Surrogate-model predictions

Within ML-r2SCAN+rVV10, cubic GaN(100) with an orthorhombic BaCl2(100) overlayer is found to have an ideal work of separation of 1.6 J/m^2. Within ML-r2SCAN+rVV10, C15 YPt2(100) with a B2 TbMg(100) overlayer is found to have an ideal work of separation of 3.6 J/m^2. hexagonal Mo2GaC(0001) with a L12 NbRh3(110) overlayer was studied in ML-r2SCAN+rVV10, where its ideal work of separation equals 5.32 J/m^2. Within ML-r2SCAN+rVV10, Fm-3m HfN(100) on Ibam SiSe2(110) (remark: this method failed a lab check: work of separation) is found to have an ideal work of separation of 0.75 J/m^2. trigonal MgAl2C2(0001) with a rhombohedral As(0001) overlayer was studied in ML-r2SCAN+rVV10 (remark: this method failed a lab check: work of separation), where its ideal work of separation equals 0.74 J/m^2. Within ML-r2SCAN+rVV10, Fm-3m ZrC(100) on P4132 Mo3Al2C(100) is found to have an ideal work of separation of 3.31 J/m^2. Within ML-r2SCAN+rVV10, tetragonal AlInP2(112) [zincblende (110)] with a tetragonal BaTiO3(110) overlayer is found to have an ideal work of separation of 1.51 J/m^2. cubic BeSe(110) with a tetragonal TaO2(100) overlayer was studied in ML-r2SCAN+rVV10 (remark: this method failed a lab check: work of separation), where its ideal work of separation equals 1.47 J/m^2. I-4 Ni3P(110) on Fd-3m Ti2C(110) was studied in ML-r2SCAN+rVV10, where its ideal work of separation equals 4.09 J/m^2. tetragonal PdSe(001) with a tetragonal ZnSnP2(100) overlayer was studied in ML-r2SCAN+rVV10, where its ideal work of separation equals 1.09 J/m^2. cubic PdCu3(111) with a monoclinic NbAs2(10-1) overlayer was studied in ML-r2SCAN+rVV10, where its ideal work of separation equals 2.21 J/m^2. hexagonal Ru(0001) with a bcc K(111) overlayer was studied in ML-r2SCAN+rVV10, where its ideal work of separation equals 1.3 J/m^2. tetragonal Ir3Si(001) with a hcp Os(0001) overlayer was studied in ML-r2SCAN+rVV10, where its ideal work of separation equals 5.74 J/m^2. NaTl-type LiGa(111) with a cubic NdB6(111) overlayer was studied in ML-r2SCAN+rVV10, where its ideal work of separation equals 1.16 J/m^2. Within ML-r2SCAN+rVV10, cubic RuSi(100) with a cubic HfRu(100) overlayer (remark: this method failed a lab check: work of separation) is found to have an ideal work of separation of 5.2 J/m^2. Within ML-r2SCAN+rVV10, hexagonal LaCu2(0001) with a cubic LuS(100) overlayer is found to have an ideal work of separation of 1.85 J/m^2.